GeMnS4Zn (space group No. 74); ML-HSE06; estimated band gap: 0.0 eV
CuNa3O2 (space group No. 72); ML-DD-r2SCANH with spin-orbit coupling; estimated band gap: 3.8 eV
K2SeTe (space group No. 119); ML-HSE06; estimated band gap: 1.6 eV
Ag3Cl8Rb2 (space group No. 123); ML-HSE06; estimated band gap: 0.0 eV
C8H7BrClNO (space group No. 14); ML-HSE06; estimated band gap: 4.0 eV
BCsNa2S3 (space group No. 5); ML-HSE06; estimated band gap: 3.8 eV
Ag6O6PtRb2 (space group No. 148); ML-HSE06; estimated band gap: 1.9 eV
Ni3Te4 (space group No. 227); ML-HSE06; estimated band gap: 0.0 eV
C12H18N4 (space group No. 14); ML-HSE06; estimated band gap: 4.0 eV
Ag8CuHg4O16Si3 (space group No. 1); ML-HSE06; estimated band gap: 0.7 eV
KMgF3 (space group Pm-3m); ML-HSE06; estimated band gap: 9.7 eV
CCa2Ge3N4 (space group No. 5); ML-HSE06; estimated band gap: 3.5 eV
F8KPaTl2 (space group No. 119); ML-HSE06; estimated band gap: 4.5 eV
dibarium titanate (Ba2TiO4) (space group No. 139); ML-DD-RSH-CAM with spin-orbit coupling; estimated band gap: 4.5 eV
Mn2S7SiTeY2 (space group No. 31); ML-HSE06; estimated band gap: 1.5 eV
NaPb2LaSnSe5 (space group P1); ML-DD-RSH-CAM with spin-orbit coupling; estimated band gap: 1.1 eV